Machine-learning estimates, not calculations

Task: estimate the ML-estimated HSE06 result for the Sr_Si-V_O complex in α-quartz SiO2.
Answer: defect-pair binding energy for Sr_Si(-1) + v_O(+2) → Sr_Si–v_O(+1) 5.56 eV

Task: estimate the ML-predicted HSE06 result for one Li atom in an interstitial position immediately neighbouring the O-on-N substitution in hexagonal GaN.
Answer: charge-neutral pair binding energy -0.33 eV

Task: estimate the surrogate HSE06 result for interstitial Br in charge state +1 in wurtzite BeO.
Answer: hopping barrier for long-range diffusion 1.87 eV

Task: estimate the ML-r2SCAN result for the +1 state of Bi(i) in α-Al2O3.
Answer: activation energy for migration 1.82 eV